Calculated results with some random noise added

HfZrO4 (HZO) in Pc, Ta_Hf-O_i pair, an ordered alloy | approximate HSE06 (remark: the host may rearrange around Ta_Hf–O_i(-4); some electrons of Ta_Hf–O_i(-4) may be the host's own) | binding energy (positive if they attract) (Ta_Hf(-2) + O_i(-2) → Ta_Hf–O_i(-4)) -0.23 eV
α-quartz germanium dioxide, Si_Ge-V_Ge pair | approximate HSE06 (remark: Si_Ge–v_Ge(0) has rearranged away from the named sites; the host may rearrange around Si_Ge–v_Ge(0); Si_Ge–v_Ge can rearrange into a lower defect; v_Ge can rearrange into a lower defect) | binding energy (positive if they attract) (between neutral defects) 0.55 eV
4H-SiC in P63mc, B on C's site next to a vacancy of Si | approximate HSE06 (remark: B_C–v_Si(0) can rearrange into a lower defect; B_C–v_Si can rearrange into a lower defect; v_Si can rearrange into a lower defect) | binding energy (positive if they attract) (B_C(0) + v_Si(0) → B_C–v_Si(0)) 1.78 eV
diamond cubic silicon in Fd-3m, C_Si-O_i pair | approximate HSE06 | binding energy (positive if they attract) (Fermi level at the conduction band's bottom) 0.65 eV
alpha-tin monoxide, Ga_Sn-K_Sn pair | approximate HSE06 | binding energy (positive if they attract) (Fermi level at mid-gap) 0.36 eV
bixbyite In2O3 in Ia-3, Al on In's site next to Zr on In's site | approximate HSE06 | binding energy (positive if they attract) (Al_In(0) + Zr_In(+1) → Al_In–Zr_In(+1)) 0.02 eV
β-gallium oxide, Ge_Ga-O_i pair | approximate HSE06 | binding energy (positive if they attract) (Ge_Ga(+1) + O_i(-2) → Ge_Ga–O_i(-1)) 1.07 eV
germanium-I, As_Ge-P_Ge pair | approximate HSE06 | binding energy (positive if they attract) (As_Ge(+1) + P_Ge(+1) + e⁻ → As_Ge–P_Ge(+1)) 0.09 eV
α-alumina in R-3c, Si_Al-Ti_Al pair | approximate HSE06 | binding energy (positive if they attract) (Si_Al(+1) + Ti_Al(0) → Si_Al–Ti_Al(+1)) 0.3 eV
HfO2 in Pca21, Mg on Hf's site next to Si on Hf's site | approximate HSE06 (remark: some electrons of Mg_Hf–Si_Hf(-4) may be the host's own; Mg_Hf–Si_Hf(-4) may not be converged) | binding energy (positive if they attract) (Mg_Hf(-2) + Si_Hf(-2) → Mg_Hf–Si_Hf(-4)) 0.11 eV
zinc-blende indium phosphide in F-43m, Cd_In-Cd_In pair | approximate HSE06 | binding energy (positive if they attract) (Fermi level at the conduction band's bottom) -0.29 eV
B4 zinc oxide, In_Zn-Sn_Zn pair | approximate HSE06 | binding energy (positive if they attract) (Fermi level at mid-gap) -1.11 eV